orthorhombic SrLi₄CaGe₂O₈ (space group Ama2, #40) by ML-r²SCAN => largest phonon band gap 103 1/cm
orthorhombic Mg₃Rh₂Cu (space group Cmmm, #65) by ML-r²SCAN => sound velocity vT (shear mode) 3.03 km/s
triclinic CsKV₂Pb₄Br₈Cl₈ (space group P1, #1) by ML-r2SCAN+U+rVV10 shifted to the HSE06 gap => ideal solar cell efficiency for a 0.5 μm thick absorber with direct absorption only 7.1 %
Ca12Si5Ir5Ru2 (space group P63/mmc) by ML-r²SCAN => plasmonic quality factor −ε1/ε2 at 633 nm 0.05
orthorhombic MgZn₁₂InIr₄Pt₅ (space group Cmmm, #65) by ML-r²SCAN => universal anisotropy index (5G_V/GR + KV/KR − 6) 0.74
monoclinic Zr₂Ta₂Nb₃Os₁₆Ru (space group C2, #5) by ML-r²SCAN => sound velocity vT (shear mode) 2.81 km/s
Sm3InAs4Pd2 (space group I-4m2) by ML-r²SCAN (remark: 4f moments left out) => total magnetic moment per atom 0.000 μ_B/atom
orthorhombic NbB(010) contact on orthorhombic BeAl₂O₄(100) by ML-r2SCAN+rVV10 with HSE06 band edges (remark: this method failed a lab check) => p-SBH 4.53 eV
YSc2GeSb2 (space group I41/amd) by ML-r²SCAN => bare conduction-electron plasma energy Ep 2.92 eV
monoclinic CaPb₂O₂Br₂ (space group C2/m, #12) by ML-optB86b-vdW => total magnetic moment per atom 0.000 μ_B/atom
tetragonal CaTi₂Ga₂ (space group I4/mmm, #139) by ML-r²SCAN => lowest plasmon frequency 14.0 eV
tetragonal Zr₄IrPt (space group P4/mcc, #124) by ML-r²SCAN => total magnetic moment per atom 0.001 μ_B/atom